Surrogate-model predictions

estimated r2SCAN+rVV10 predicts that Hf(0001) on MgO(001) (rock salt structure) (remark: this method failed a lab check: a work of adhesion's change between two substrates) has a work of separation W_sep of 1.2 J/m^2. estimated r2SCAN+rVV10 predicts that Fm-3m LiCl(100) on R-3m BaNiF6(10-10) has a work of separation W_sep of 0.3 J/m^2. estimated r2SCAN+rVV10 gives a film of orthorhombic Ba3P4(010) on tetragonal InGaP2(100) [zincblende (110)] a work of separation W_sep of 1 J/m^2. estimated r2SCAN+rVV10 gives a film of cubic Mo3Ga(100) on orthorhombic CuSe2(010) a work of separation W_sep of 2.9 J/m^2. estimated r2SCAN+rVV10 predicts that P-6m2 LiPd(10-11) on R-3c Al2O3(0001) (remark: this method failed a lab check: work of separation) has a work of separation W_sep of 2 J/m^2. estimated r2SCAN+rVV10 predicts that a film of body-centered cubic Nb(110) on orthorhombic RuGa2(001) (remark: this method failed a lab check: work of separation) has a work of separation W_sep of 4.2 J/m^2. estimated r2SCAN+rVV10 predicts that P4/mmm NbRu(110) on F-43m GaP(110) (remark: this method failed a lab check: work of separation) has a work of separation W_sep of 2.7 J/m^2. estimated r2SCAN+rVV10 predicts that P-6m2 ZrTe(10-10) on Ibam Ba2ZnSb2(011) (remark: this method failed a lab check: work of separation) has a work of separation W_sep of 0.6 J/m^2. estimated r2SCAN+rVV10 predicts that a film of tetragonal Nb3B2(110) on tetragonal MoSi2(101) has a work of separation W_sep of 4.7 J/m^2. estimated r2SCAN+rVV10 gives a film of face-centered cubic Pd(100) on fcc Cu(110) a work of separation W_sep of 3.6 J/m^2. estimated r2SCAN+rVV10 gives a film of orthorhombic Ir2Si(001) on orthorhombic PdP2O6(210) (remark: this method failed a lab check: work of separation) a work of separation W_sep of 1.2 J/m^2. estimated r2SCAN+rVV10 predicts that NiAl(110) in contact with Nb2C(01−11) (remark: this method has passed no lab check, and failed one on pairs that react) has a work of separation W_sep of 3.2 J/m^2. estimated r2SCAN+rVV10 gives Pnnm RuP2(010) on P63mc ZnO(11-20) a work of separation W_sep of 1.7 J/m^2. estimated r2SCAN+rVV10 predicts that a film of orthorhombic Rb2S3(100) on rhombohedral LaAlO3(11-20) has a work of separation W_sep of 0.8 J/m^2. estimated r2SCAN+rVV10 predicts that C2/m Ga4GeO8(20-1) on F-43m AlSb(111)B has a work of separation W_sep of 0.9 J/m^2. estimated r2SCAN+rVV10 gives Pm-3m HfRu(111) on P-6m2 InSe(0001) (remark: this method failed a lab check: work of separation) a work of separation W_sep of 1.8 J/m^2. estimated r2SCAN+rVV10 gives a film of AlB2-type YbSi2(11-21) on β-Co(100) a work of separation W_sep of 3.6 J/m^2. estimated r2SCAN+rVV10 gives a film of tetragonal Ti5Te4(110) on tetragonal TaRu(101) a work of separation W_sep of 2 J/m^2. estimated r2SCAN+rVV10 gives Bi(0001) in contact with corundum-type In2O3(11−20) (remark: this method failed a lab check: a work of adhesion's change between two substrates) a work of separation W_sep of 0.5 J/m^2. estimated r2SCAN+rVV10 gives a film of A15 Cr3Si(100) on SiC(100) [F-43m] (remark: this method failed a lab check: work of separation) a work of separation W_sep of 5.7 J/m^2. estimated r2SCAN+rVV10 predicts that P4/mmm CoPt(101) on P-3m1 CaMg2N2(0001) (remark: this method failed a lab check: work of separation) has a work of separation W_sep of 1.6 J/m^2. estimated r2SCAN+rVV10 predicts that a film of hexagonal YCu5(11-21) on cubic CsBr(110) (remark: this method failed a lab check: work of separation) has a work of separation W_sep of 0.5 J/m^2. estimated r2SCAN+rVV10 gives a film of rhombohedral KYS2(10-14) on cubic ZnGa2O4(100) a work of separation W_sep of 1.2 J/m^2. estimated r2SCAN+rVV10 predicts that a film of cubic MgAg(100) on tetragonal Cu2CdGeSe4(001) (remark: this method failed a lab check: work of separation) has a work of separation W_sep of 1.4 J/m^2. estimated r2SCAN+rVV10 predicts that CoAl(110) on LaAlO3(11−20) (rhombohedral perovskite structure) (remark: this method failed a lab check: a work of adhesion's change between two substrates) has a work of separation W_sep of 1.3 J/m^2. estimated r2SCAN+rVV10 predicts that Cmc21 BaZnF4(110) on R-3m RbTbSe2(0001) has a work of separation W_sep of 0.5 J/m^2. estimated r2SCAN+rVV10 gives a film of cubic AcH2(110) on trigonal CaCd2Sb2(0001) (remark: this method failed a lab check: work of separation) a work of separation W_sep of 1.2 J/m^2. estimated r2SCAN+rVV10 predicts that a film of hexagonal TiB2(0001) on chalcopyrite CuAlTe2(103) (remark: this method failed a lab check: work of separation) has a work of separation W_sep of 2.9 J/m^2. estimated r2SCAN+rVV10 predicts that RuAl(110) on Zr-ended ZrB2(0001) (aluminium diboride structure) (remark: this method has passed no lab check, and failed one on pairs that react) has a work of separation W_sep of 4.7 J/m^2. estimated r2SCAN+rVV10 predicts that a film of Cu3Au-type HfIr3(111) on hexagonal SrIn2P2(0001) (remark: this method failed a lab check: work of separation) has a work of separation W_sep of 2.7 J/m^2. estimated r2SCAN+rVV10 gives a film of cubic YH2(110) on cubic ZrMo2(111) a work of separation W_sep of 2.4 J/m^2. estimated r2SCAN+rVV10 gives a film of body-centered cubic Nb(110) on tetragonal ZnGeAs2(110) (remark: this method failed a lab check: work of separation) a work of separation W_sep of 2.7 J/m^2.